Estimates, from a fitted model

# ML-estimated longitudinal velocity [km/sec]; ML-estimated melting point T_m [K]
MgEu2Sb2 | 3.51 1503
Co2CO | 6.4 1350
Be4VGe2AsO13 | 7.0 1369